Estimated by a model fitted to DFT

compound & case & method & result \\
\hline
monoclinic HfO2 & P_O-Y_Hf pair & ML-HSE06 & binding energy (positive if they attract) (P_O(+2) + Y_Hf(-1) → P_O–Y_Hf(+1)) 0.77 eV \\
A-type La2O3 & N occupying one O site paired with an interstitial Cu atom at nearest-neighbour distance & surrogate HSE06 & charge-neutral pair binding energy 3.14 eV \\
w-AlN & Mn_Al substitution paired with a tin atom occupying an aluminum site & ML-HSE06 & binding energy (positive if they attract) (Mn_Al(+1) + Sn_Al(+1) → Mn_Al–Sn_Al(+2)) -0.43 eV \\
monoclinic ZrO2 & nearest-neighbor pair of tin replacing a zirconium atom and manganese on the zirconium site & ML-estimated HSE06 & binding energy (positive if they attract) (between neutral defects) 0.08 eV \\